| Formula | Theory | Remark | Result |
|---|---|---|---|
| CaFe2O4-type SrY2O4 (001)/tetragonal Sr2TiO4 (001) stack | ML-r2SCAN+rVV10 with HSE06 band edges | - | valence band discontinuity ΔE_v (positive if higher in SrY2O4) -0.3 eV |
| rhombohedral CaCO3 (10-11)/hexagonal ZnO (11-20) stack | ML-r2SCAN+rVV10 with HSE06 band edges | - | valence band discontinuity ΔE_v (positive if higher in CaCO3) -0.6 eV |
| cubic CsBr (110)/tetragonal AgGaS2 (101) stack | ML-r2SCAN+rVV10 with HSE06 band edges | - | valence band discontinuity ΔE_v (positive if higher in CsBr) -1.3 eV |
| Pnma CaZrO3(010) on P-1 HfZrO4(101) [baddeleyite (-101)] | ML-r2SCAN+rVV10 with HSE06 band edges | - | valence band discontinuity ΔE_v (positive if higher in CaZrO3) -0.1 eV |
| rhombohedral NaScO2 (0001)/B4N (010) [Cm] stack | ML-r2SCAN+rVV10 with HSE06 band edges | - | valence band discontinuity ΔE_v (positive if higher in NaScO2) -0.2 eV |
| hexagonal CrSi2 (10-10)/orthorhombic perovskite YScO3 (100) stack | ML-r2SCAN+rVV10 with HSE06 band edges | - | valence band discontinuity ΔE_v (positive if higher in CrSi2) 3.9 eV |
| zircon-type ZrSiO4 (110)/TiO2 (110) [P4_2/mnm] stack | ML-r2SCAN+rVV10 with HSE06 band edges | - | valence band discontinuity ΔE_v (positive if higher in ZrSiO4) -1.1 eV |
| trigonal Sm2O2S (0001)/Ca3P14 (010) [P2_1/c] stack | ML-r2SCAN+rVV10 with HSE06 band edges | 4f levels left out | valence band discontinuity ΔE_v (positive if higher in Sm2O2S) -1.0 eV |
| Pnma BeAl2O4(100) on R-3c Ga2O3(10-11) | ML-r2SCAN+rVV10 with HSE06 band edges | - | valence band discontinuity ΔE_v (positive if higher in BeAl2O4) 0.7 eV |
| monoclinic ZrS3 (001)/rhombohedral In5Cl9 (10-11) stack | ML-r2SCAN+rVV10 with HSE06 band edges | - | valence band discontinuity ΔE_v (positive if higher in ZrS3) 0.4 eV |
| cubic Ca3BiN (100)/cubic Ge (111) stack | ML-r2SCAN+rVV10 with HSE06 band edges | - | valence band discontinuity ΔE_v (positive if higher in Ca3BiN) 0.1 eV |
| Amm2 KNbO3(010) on I41/amd TiO2(101) | ML-r2SCAN+rVV10 with HSE06 band edges | - | valence band discontinuity ΔE_v (positive if higher in KNbO3) 0.1 eV |
| Fm-3m BaTe(100) on R-3m KNdTe2(10-14) | ML-r2SCAN+rVV10 with HSE06 band edges | 4f levels left out | valence band discontinuity ΔE_v (positive if higher in BaTe) -0.2 eV |
| orthorhombic antiperovskite Ba3GeO (010)/tetragonal CuGaS2 (110) stack | ML-r2SCAN+rVV10 with HSE06 band edges | - | valence band discontinuity ΔE_v (positive if higher in Ba3GeO) 1.3 eV |
| tetragonal Ba4Sb2O (001)/monoclinic Lu2WO6 (100) stack | ML-r2SCAN+rVV10 with HSE06 band edges | - | valence band discontinuity ΔE_v (positive if higher in Ba4Sb2O) 4.3 eV |
| Ia-3 Ho2O3(110) on Pnma Ca3AsN(100) | ML-r2SCAN+rVV10 with HSE06 band edges | 4f levels left out | valence band discontinuity ΔE_v (positive if higher in Ho2O3) -3.7 eV |